Crystal, Functional, Remark, Electron barrier [eV]
monolayer PtSe2 on Cd(10-10), ML-r2SCAN+rVV10 with HSE06 band edges, this method failed a lab check, 0.68
Ni(111)/1L-PtSe2 contact, ML-r2SCAN+rVV10 with HSE06 band edges, this method failed a lab check, 1.12
Ir(111)/1L-ZrSe2 contact, ML-r2SCAN+rVV10 with HSE06 band edges, this method failed a lab check, 0.47
NbSe2/1L-Bi2Te3 contact, ML-r2SCAN+rVV10 with HSE06 band edges, this method failed a lab check, 0.37
monolayer Sb2Te3 on TiN(100), ML-r2SCAN+rVV10 with HSE06 band edges, this method failed a lab check, -0.45
monolayer HfS2 on Ti(10-11), ML-r2SCAN+rVV10 with HSE06 band edges, this method failed a lab check, 0.54
NbS2/1L-ZrS2 contact, ML-r2SCAN+rVV10 with HSE06 band edges, this method failed a lab check, 1.13
PtTe/1L-MoSe2 contact, ML-r2SCAN+rVV10 with HSE06 band edges, this method failed a lab check, 1.01
monolayer MoSSe (Se side down) on RhTe2, ML-r2SCAN+rVV10 with HSE06 band edges, this method failed a lab check, 1.19
Os(0001)/1L-HfS2 contact, ML-r2SCAN+rVV10 with HSE06 band edges, this method failed a lab check, 0.44
Pt3Sn(111)/1L-Bi2Te3 contact, ML-r2SCAN+rVV10 with HSE06 band edges, this method failed a lab check, -0.49
monolayer GaSe on TiN(110), ML-r2SCAN+rVV10 with HSE06 band edges, this method failed a lab check, 0.90
PtTe2/1L-MoSe2 contact, ML-r2SCAN+rVV10 with HSE06 band edges, this method failed a lab check, 0.62
VSe2/1L-BiOI contact, ML-r2SCAN+rVV10 with HSE06 band edges, this method failed a lab check, 0.38
Ta(110)/1L-GaS contact, ML-r2SCAN+rVV10 with HSE06 band edges, this method failed a lab check, 1.61
ZrSiTe/1L-PtSe2 contact, ML-r2SCAN+rVV10 with HSE06 band edges, this method failed a lab check, 0.95